Machine-learning estimates for known or invented materials

When a dilute Co impurity in Hf (P63/mmc) is calculated with ML-DFT (r2SCAN), the enthalpy of dissolution of the solute from its elemental form is 1.07 eV.
We ran ML-DFT (r2SCAN) on a dilute Ge impurity in Ga (Fd-3m) and found that its enthalpy of dissolution of the solute from its elemental form is 0.41 eV.